crystal, symmetry, functional, result
Cu₉Si₃Te₂SeS₉, Cm, ML-r2SCAN, interband part of Im ε(ω) at a photon energy of 2 eV 1.29
NPt₂In₂, P4/nmm, ML-r2SCAN, CIE 1976 lightness 73.1